BiSbSe3 in Pnma, No. 62
functional: ML-r2SCAN+rVV10
bulk modulus: 28.1 GPa

Yb2Sn2O7 in Fd-3m
functional: ML-r2SCAN meta-GGA
bulk modulus: 190 GPa